Estimates, from a fitted model

# ML-estimated rigidity modulus [GPa]; ML-estimated polycrystalline bulk modulus [gigapascals]; ML-estimated highest zone-center phonon frequency [cm-1]
KErS$_2$Se$_4$ is 13 24 374
GaAs$_{0.8}$Bi$_{0.2}$ is 39 71 266
zirconium silicide Zr$_{15}$Si$_{19}$ is 100 140 430
AlCNb$_3$ is 100 180 643
hexagonal Ti$_2$AlC$_{0.25}$N$_{0.75}$ (P6$_3$/mmc) is 120 170 633
zirconium platinum carbide Zr$_2$PtC is 80 190 573
Mg$_2$Si$_{0.79}$Sn$_{0.18}$Ge$_{0.02}$Sb$_{0.01}$ is 44 52 286
Ti$_3$AlPN is 110 170 543